Surrogate-model predictions

Task: estimate the ML-r²SCAN+rVV10 result for Im-3m W(100) on Fm-3m ErSb(100).
Answer: work of interfacial separation 3.47 J/m^2

Q: What does ML-r²SCAN+rVV10 give for a Pt(111) coating on B-terminated MgB2(0001) (remark: this method has passed no lab check, and failed one on pairs that react)?
A: The work of separation (WoS) is 4.28 J/m^2.

Q: What does ML-r²SCAN+rVV10 give for Pm-3m BaNbO3(100) on P4/nmm SnO(001) (remark: this method failed a lab check: work of separation)?
A: The work of interfacial separation is 0.69 J/m^2.

Q: What does ML-r²SCAN+rVV10 give for a hexagonal YB2(10-11)/cubic La(110) junction?
A: The work of interfacial separation is 1.91 J/m^2.